Estimates, from a fitted model

# ML-estimated formation enthalpy [eV/atom]; ML-estimated thermal conductivity κ [W/(m K)]; ML-estimated shear modulus [GPa]; ML-estimated hardness [GPa]
Ba2H3F: -1.49 2.5 20.3 2.43
S3 Te4 (I4/mmm): 0.01 1.5 12.4 0.95
P-3m1 Cs3Na(WO4)2: -2.34 1.1 13.9 2.20
La2 O7 Pt2: -2.19 5.3 68 9.2
FeSnS3: -0.54 2.5 25.6 2.53
Nb1 O1 Si1: -1.69 13 121 12.3
Co13In5: 0.02 19 47.6 3.35
SnCl4: -1.07 1.3 4.60 0.56
Na3Cr2Ga3Cl18: -1.55 1.0 7.3 1.23
Ag1 F2 H1: -1.38 1.1 6.3 0.79
F2 Hf1: -3.06 6.8 48.2 7.7
Hf1 Ni2 Rh1: -0.60 24 82 4.66
Sb1 Se7 Tb3: -1.52 0.72 29.3 2.79
Ga11 La3 (Immm): -0.55 22 40.6 3.19
Br1 O4 Tl1: -0.24 1.4 12.2 1.48
Cr2 Cs1 F5 O1: -2.94 1.6 33.7 5.9
Bi1 O8 Tl1 W2: -1.86 1.3 38.3 4.01
Sn41 W8: 0.02 7.5 35.7 2.13
AuH: 0.23 10 16.8 1.37
F1 Sc1 Se1: -2.92 4.8 36.8 4.20
Cl6 La3 N1: -2.65 1.1 19.8 1.98
P-1 Sc5O9: -3.69 12 90 10.5
As1 Re3: 0.01 15 128 9.9
Pd$_{0.85}$Pt$_{0.15}$As$_{2.92}$: -0.27 5.0 47.6 6.1